Machine-learning estimates, not calculations

crystal & space group & system & theory & result \\
\hline
sapphire (aluminum(III) oxide) & - & C_{i}–Fe_{i} & ML-HSE & binding energy (positive if they attract) (C_i(0) + Fe_i(+1) → C_i–Fe_i(+1)) 1.44 eV \\
2H-moly disulfide & P63/mmc & Cl_{S}–F_{S} & estimated HSE & binding energy (positive if they attract) (Cl_S(0) + F_S(0) → Cl_S–F_S(0)) 0.49 eV \\
β-gallium sesquioxide & - & C_{Ga}–Ge_{Ga} & ML-predicted HSE & binding energy (positive if they attract) (C_Ga(+1) + Ge_Ga(+1) → C_Ga–Ge_Ga(+2)) -0.04 eV \\
zircon-type hafnium(IV) silicate & - & Ta_{Si}–Si_{i} & ML-predicted HSE & binding energy (positive if they attract) (Ta_Si(0) + Si_i(-2) → Ta_Si–Si_i(-2)) 1.9 eV \\
zinc-blende SiGe & - & As_{Si}–F_{Si}, ordered alloy structure & surrogate HSE & binding energy (positive if they attract) (As_Si(+1) + F_Si(+1) → As_Si–F_Si(+2)) 0.19 eV \\
argutite (germanium(IV) oxide) & - & Cu_{Ge}–Ni_{i} & ML-predicted HSE & binding energy (positive if they attract) (between neutral defects) 5.33 eV \\
monoclinic ZrO2 & P21/c & C on O's site next to Cu on Zr's site & ML-predicted HSE & binding energy (positive if they attract) (C_O(+1) + Cu_Zr(-2) → C_O–Cu_Zr(-1)) 3.17 eV \\
wurtzite gallium mononitride & - & Y_{Ga}–H_{i} & ML-HSE & binding energy (positive if they attract) (Y_Ga(0) + H_i(-1) → Y_Ga–H_i(-1)) 0.55 eV \\
4H-carborundum & - & P_{Si}–Sr_{Si} & ML-predicted HSE & binding energy (positive if they attract) (P_Si(+1) + Sr_Si(+1) → P_Si–Sr_Si(+2)) -0.02 eV \\
hexagonal boron nitride & - & S_{N}–Sn_{B} & surrogate HSE & binding energy (positive if they attract) (between neutral defects) 3.55 eV \\
cuprite (red copper oxide) & - & Cl_{O}–F_{O} & ML-HSE & binding energy (positive if they attract) (Cl_O(-1) + F_O(-1) → Cl_O–F_O(-2)) -0.18 eV \\
wurtzite AlN & P63mc & As on N's site next to interstitial N & estimated HSE & binding energy (positive if they attract) (As_N(0) + N_i(-3) → As_N–N_i(-3)) 0.45 eV \\